{"compound": "Cs3Ca2HgGeF13", "space_group": "Cc", "method": "ML-r²SCAN", "cohesive energy including spin-orbit coupling [eV atom⁻¹]": 4.23}
{"compound": "Sr2Au3Bi4", "space_group": "Cmce", "method": "ML-r²SCAN+rVV10", "cohesive energy including spin-orbit coupling [eV atom⁻¹]": 3.12}
{"compound": "Ag2InBiS4", "space_group": "Pmn21", "method": "ML-r²SCAN", "elastic stiffness constant C11 [GPa]": 60}
{"compound": "Pt7SnTe2", "space_group": "I4/mmm", "method": "ML-r²SCAN", "reflectivity (550 nm) [%]": 59.9}
{"compound": "Hf4Ag3In", "space_group": "R-3m", "method": "ML-r²SCAN", "min. plasma freq. [eV]": 2.86}
{"compound": "Ba2LaPr4Lu3O14", "space_group": "Cc", "method": "ML-r²SCAN+rVV10 shifted to the HSE06 gap", "absorption threshold for vertical transitions at α = 1 μm⁻¹ [eV]": 5.51}
{"compound": "Sr6N2Se3", "space_group": "I4/mmm", "system": "at 300 K", "method": "ML-r²SCAN+rVV10", "median lifetime of heat-carrying phonons [ps]": 4.7}
{"compound": "NaTaSi2O7", "space_group": "Pc", "method": "ML-HSE06", "reflectivity below the band gap": 0.0673}
{"compound": "TiCo3Si2Ge3", "space_group": "I4/mmm", "method": "ML-r²SCAN", "elastic stiffness constant C44 [GPa]": 68.8}
{"compound": "SrCaYMgAgTe5", "space_group": "C2", "method": "ML-r²SCAN+rVV10 shifted to the HSE06 gap", "optical birefringence (λ → ∞)": 0.050}
{"compound": "Ti5Si3B", "space_group": "P6_3/mcm", "method": "ML-r²SCAN", "imaginary part of the dielectric constant due to interband transitions at 2 eV": 21.2}
{"compound": "AlCoTe5Pt3Au2", "space_group": "P63mc", "method": "ML-r²SCAN", "bulk modulus [GPa]": 82}
{"compound": "SrBiO3 (011) [P2_1/c] on WS2 (0001) [P6_3/mmc]", "method": "ML-r²SCAN+rVV10", "minimum distance across the interface d_min [Å]": 2.94}
{"compound": "film of HgCdTe2 (100) [P-4m2] [zincblende (110)] on SnSb2Te4 (0001) [R-3m]", "method": "ML-r²SCAN+rVV10 with HSE06 band edges", "conduction band discontinuity ΔEc (positive if higher in HgCdTe2) [eV]": -0.11}
{"compound": "YMgF5", "space_group": "C2/c", "method": "ML-r²SCAN+U", "longitudinal sound velocity [km/s]": 6.49}
{"compound": "Co3Ag2Sn9Ir4", "space_group": "I4/mmm", "method": "ML-r²SCAN", "imaginary part of the dielectric constant due to interband transitions at 0.75 eV": 34.7}